## tetragonal Ru5MnTi4 (#123)
an ML model of the bands' velocities (r²SCAN, with PBEsol's spin-orbit correction) results
plasma energy ħω_p (r2SCAN): 3.74 eV

## NiIrAlGe2 (P4mm)
ML-r²SCAN results
plasma frequency ω_p: 4.74 eV

## rhombohedral MnV3Ta2 (#166)
ML-r²SCAN+rVV10, from the Fermi surface results
average plasma frequency: 3.67 eV

## triclinic Ti12KSe16 (#2)
ML-r²SCAN results
plasma frequency ω_p: 1.06 eV

## monoclinic AgBa6KO (#11)
ML-r²SCAN results
plasma frequency ω_p: 1.34 eV

## tetragonal ZrAlTe (#129)
ML-r²SCAN+rVV10 results
plasma frequency ω_p: 3.95 eV

## hexagonal Hf4GaC2Pb (#187)
ML-r²SCAN results
plasma frequency ω_p: 4.40 eV

## tetragonal Rh4TiY2Si3 (#115)
ML-r²SCAN results
plasma frequency ω_p: 2.87 eV

## cubic Pt6MnLi (#225)
ML-r²SCAN results
plasma frequency ω_p: 5.12 eV

## rhombohedral Zr2CTe (#160)
ML-r²SCAN, from the Fermi surface results
average plasma frequency: 2.34 eV

## tetragonal In2Sc (#141)
ML-r²SCAN results
plasma frequency ω_p: 3.82 eV

## tetragonal ZnW4V5 (#123)
ML-r²SCAN results
plasma frequency ω_p: 4.40 eV

## monoclinic InIr2Ca8 (#12)
ML-r²SCAN results
plasma frequency ω_p: 2.27 eV

## hexagonal Au5Ru5Fe2Ga (#187)
ML-r²SCAN, from the Fermi surface results
average plasma frequency: 3.76 eV

## Y2RhPtIn4 (P-1)
ML-r²SCAN results
plasma frequency ω_p: 3.66 eV

## tetragonal Co2ZnSb2 (#139)
ML-r²SCAN results
plasma frequency ω_p: 4.31 eV

## orthorhombic PtRuFeNb (#47)
ML-r²SCAN results
plasma frequency ω_p: 4.80 eV

## Pd5AuSn (P4/mmm)
ML-r²SCAN results
plasma frequency ω_p: 5.58 eV

## monoclinic Mg4Ta2Sr3 (#12)
ML-r²SCAN results
plasma frequency ω_p: 2.34 eV

## Sc3ZnAl (Cmcm)
ML-r²SCAN results
plasma frequency ω_p: 2.74 eV

## rhombohedral Cu15Zn14Mg6Sr (#148)
ML-r²SCAN results
plasma frequency ω_p: 5.00 eV

## CaNiSi3 (I4mm)
ML-r²SCAN, from the Fermi surface results
average plasma frequency: 4.89 eV

## orthorhombic Cu10AgSr (#47)
ML-r²SCAN results
plasma frequency ω_p: 5.74 eV

## monoclinic Ni2BaP2 (#15)
ML-r²SCAN results
plasma frequency ω_p: 3.06 eV